Every entry in this file is a machine-learned estimate of what the listed functional would return, not a calculated or measured result. Some random noise has been added.

System: the vacancy-centred S2BV cluster in silicon; functional: ML-predicted HSE06; full dissociation energy (cost of separating the cluster into a vacancy and individual dopants, all neutral): 5.9 eV.
[ML-predicted HSE06] The defect-pair binding energy for a defect pair in silicon with a single W interstitial next to the Hf-on-Si substitution (remark: all defects neutral) is 1.5 eV.
For an interstitial Ag atom held at the vacancy-dopant cluster P2V in silicon (remark: all defects neutral), we find the ML-predicted HSE06 stepwise interstitial binding energy to be 3.8 eV.
In the ML-predicted HSE06 description of a monovacancy with one Be and two Te substituted in its first shell in germanium, the vacancy-dopant cluster binding energy (amount by which the neutral cluster lies below all its isolated neutral parts) is 5.3 eV.
Evaluating the neutral-interstitial binding energy for one Ag atom in an interstitial position trapped by a vacancy decorated with four Ga on adjacent substitutional sites in silicon with ML-predicted HSE06 gives 3.8 eV.
In the case of the nearest-neighbour configuration of Ca occupying one Si site and Fe substituting for Si in SiGe, ordered as zinc blende (the real alloy is random), the pair dissociation energy (energy needed to split the neutral pair into isolated neutral defects) from ML-predicted HSE06 is 0.70 eV.
With the ML-predicted HSE06 functional, the binding energy for SiGe, ordered as zinc blende (the real alloy is random) with the Ga_Ge substitutional defect sitting right next to the H_Si substitutional defect (remark: all defects neutral) works out to about 1.3 eV.
With ML-predicted HSE06, the trapping energy (energy released when the neutral cluster binds one more neutral interstitial) for one Pd atom in an interstitial position held at a dopant-vacancy complex of composition Al4V in germanium is 3.3 eV.
In the case of a defect pair in Ge with the Cr interstitial next to an interstitial Li atom (remark: all defects neutral), the pairwise binding energy from ML-predicted HSE06 is about 0.9 eV.
Modelling interstitial N attached to the C4V cluster in silicon with ML-predicted HSE06, one finds that the interstitial trapping energy (energy before capture minus energy after, neutral charge states throughout) is 1.73 eV.
For a vacancy decorated with one N and one Al on adjacent substitutional sites in Ge, ML-predicted HSE06 gives the total binding energy (energy released on assembling the neutral cluster from isolated neutral defects) as 2.57 eV.
Based on ML-predicted HSE06, the neutral-pair binding energy for the first-neighbour pair formed by interstitial F and one W atom in place of a host Si atom in SiGe, ordered as zinc blende (the real alloy is random) is estimated at about 1.23 eV.
